| Formula | Symmetry | Theory | Result |
|---|---|---|---|
| NbIr3(111) (Pm-3m)/LaPd3(100) (Pm-3m) interface | - | ML-r²SCAN+rVV10 | contact potential 0.6 eV |
| In5MgSr4 | P4/mmm | ML-r2SCAN | reflectance (550 nm) 63 % |
| RuFr2Br6 | Fm-3m | ML-r²SCAN+rVV10 | hole density of states mass 7 m_e |
| Zn3P2 | P42/nmc | ML-r²SCAN + SOC | r2SCAN gap with the coupling 0.7 eV |
| Bi4Rh6Mg | P-6m2 | ML-r2SCAN | absorption of a small sphere in water (700 to 1350 nm) 4.8 μm²/μm³ |
| Ni3MgSi6 | P1 | ML-r2SCAN | lowest plasmon 19 eV |
| CoFe2PuLaO8 | P2 | ML-r²SCAN+U | elastic constant (C33) 260 GPa |
| Cr4ReTcB4 | Pmmm | ML-r2SCAN | size of the spin polarisation at Fermi level 0 % |
| Rh9Ru3Ni7Mn15 | P63mc | ML-r2SCAN | states at Fermi level with spin-orbit coupling 0.7 per eV per atom |
| Ni6Co4In3Zn9Zr12 | Pm | ML-r2SCAN | plasmonic quality −ε1/ε2 at 633 nm 0.0 |
| Ca2GeAl8 | P4/mmm | ML-r2SCAN | unscreened plasma energy of free electrons 5.4 eV |
| PdFe2Ti | Ama2 | ML-r2SCAN | highest plasma frequency 3.7 eV |